Compound & Space group & Case & Theory & Remark & Result \\
\hline
Na2PdH6 & Pm & Si on H's site, in the growth that favours it most & ML-r2SCAN with HSE06 band edges & further charges may be stable & ΔH$_f$ (E$_F$ = E$_{VBM}$ + E$_g$/2) 2.36 eV \\
tetragonal Cr$_2$FO$_4$ & P4/n, No. 85 & fluorine monovacancy ($\mathrm{V_{F}}$), in the growth that favours it most & ML-r2SCAN with HSE06 band edges & further charges may be stable & ΔH$_f$ (E$_F$ = E$_{VBM}$ + E$_g$/2) 0.49 eV \\
cubic Ga$_7$AlAs$_8$ (gallium aluminum arsenide) & F-43m, No. 216 & carbon on the arsenic site ($\mathrm{C_{As}}$) & an ML model of the study of a defect (r2SCAN, against HSE06's band edges) & further charges may be stable & defect formation energy at mid-gap under the most favorable growth conditions 1.43 eV \\
triclinic NO$_{15}$Rh$_{11}$ & P1, No. 1 & rhodium monovacancy ($\mathrm{V_{Rh}}$), in the growth that favours it most & ML-r2SCAN with HSE06 band edges & further charges may be stable & ΔH$_f$ (E$_F$ = E$_{VBM}$ + E$_g$/2) 1.79 eV \\